Estimates from a network trained on simulations:

With ML-r2SCAN, we obtain for K2WTe4O12 (C2/c) a hole mass of 3.5 m_e.

Calculations on Fr2PuCl6 (P-3m1) with ML-r2SCAN+U+rVV10 yield a hole mass of 5.7 m_e.

Calculations on BaYbMg3F10 (P21/c) with ML-r2SCAN yield a hole mass of 48 m_e.

Calculations on Pb2ZnO(PO4)2 (P21/c) with ML-r2SCAN+U yield a hole mass of 4.3 m_e.

Calculations on AgLaSe2 (P3m1) with ML-r2SCAN yield a hole mass of 0.96 m_e.

With ML-r2SCAN, we obtain for Sr8TiSi6SnO24 (P3m1) a hole mass of 6.1 m_e.

With ML-r2SCAN+rVV10, we obtain for Ba6BiGe2P (P21/c) a hole mass of 2.24 m_e.

Calculations on Al2O(TeO3)2 (P-3m1) with ML-r2SCAN yield a hole mass of 4.0 m_e.

With ML-r2SCAN+U, we obtain for Na4CrMo3O12 (P1) a hole mass of 2.48 m_e.

Calculations on RbRhBr4 (C2/c) with ML-r2SCAN yield a hole mass of 4.6 m_e.

Calculations on Ca2RaSbBr3 (P4/mmm) with ML-r2SCAN+rVV10 yield a hole mass of 0.47 m_e.

Calculations on YAg2LaSe4 (P1) with ML-r2SCAN yield a hole mass of 0.51 m_e.

With ML-r2SCAN+rVV10, we obtain for Be11H12N4 (P-1) a hole mass of 3.5 m_e.

Calculations on Ta2Si2O8(SO4) (Cc) with ML-r2SCAN yield a hole mass of 4.8 m_e.

Calculations on CaLu3Re2As2O16 (P2) with ML-r2SCAN yield a hole mass of 11.5 m_e.

Calculations on Rb3YF6 (C2/c) with ML-r2SCAN+rVV10 yield a hole mass of 18.3 m_e.

With ML-r2SCAN+rVV10, we obtain for Se30H30O4 (P-1) a hole mass of 4.1 m_e.

With ML-r2SCAN+rVV10, we obtain for YOI (P4/nmm) a hole mass of 0.85 m_e.

With ML-r2SCAN, we obtain for KTP-type RTP a hole mass of 6.7 m_e.

With ML-r2SCAN+rVV10, we obtain for PtTeBr2 (P21/m) a hole mass of 1.11 m_e.

With ML-r2SCAN, we obtain for Sr2Mg3PaTl3F20 (R-3m) a hole mass of 7.7 m_e.

Calculations on Ba4RhTaO8 (Cmmm) with ML-r2SCAN yield a hole mass of 2.63 m_e.

With ML-r2SCAN+U, without spin-orbit coupling, averaged at 300 K, over all directions, we obtain for Pr2FeBO6 (P4/mbm) a mean hole mass of 1.88 mₑ.

With ML-r2SCAN, we obtain for Li2AgHfCl8 (C2/m) a hole mass of 3.3 m_e.